All values below are estimates from a machine-learned model of what the named method would give, not calculations or measurements. Some random noise has been added.

For the binding energy of the added interstitial of the defect in Ge made by adding an extra Na atom between lattice sites to a dopant-vacancy complex of composition B2V (remark: all defects neutral), ML-predicted HSE06 yields 2.74 eV.
Q: What is the ML-predicted r2SCAN relaxed work of separation (impurity left on the energetically preferred surface) for the Os(0001)/Al2O3(0001) (corundum structure) interface with B at 0.15 monolayer coverage (remark: not checked against measurements)? A: about 1.5 J/m².
For the 1NN complex of the Al_Si substitutional defect with Ru occupying one Si site in silicon, the neutral-pair binding energy (positive when the pair is more stable than its separate neutral parts) at the ML-predicted HSE06 level of theory is 0.34 eV.
For reference, the ML-predicted r2SCAN segregation energy per atom (most stable interface position minus a position inside the semiconductor) for the Y5Ge3/Ge(111) heterointerface hosting Bi at a site normally held by Ge (remark: an idealized interface) is -1.33 eV.
For a complex of Co substituting for Ge and the Ba-on-Ge substitution at nearest-neighbour separation in germanium, the ML-predicted HSE06 neutral-state binding energy is 1.15 eV.
Question: For rock salt-type MgO(110) covered first with 6.7 H atoms per square nanometre and then with Cr(110) (remark: this method failed a lab check: a work of adhesion's change between two substrates), what is the relaxed separation energy per unit area in ML-predicted r2SCAN+rVV10? Answer: 1.95 J/m².
What does ML-predicted HSE06 give for the defect-defect binding energy of Ru occupying one Zn site as a nearest neighbour of a single H atom replacing O in wurtzite ZnO (remark: all defects neutral)? 1.4 eV.
Our ML-predicted HSE06 estimate of the association energy (energy released on pairing, with all species neutral) for vanadium at a site normally held by Si as a nearest neighbour of Zr at a site normally held by Ge in SiGe is 1.9 eV.
ML-predicted HSE06 full dissociation energy (cost of separating the cluster into a vacancy and individual dopants, all neutral) for a monovacancy with two Ga and two Se substituted in its first shell in Ge (Fd-3m): about 5.5 eV.
The ML-predicted HSE06 value of the neutral-pair binding energy (positive when the pair is more stable than its separate neutral parts) for Be on a host lattice site and Sr on a host lattice site on neighbouring sites in germanium is 1.40 eV.
Modelling the As_Si substitutional defect at the junction of ScNi and Si(001) (remark: an idealized interface) with ML-predicted r2SCAN, one finds that the segregation energy is about -1.4 eV.
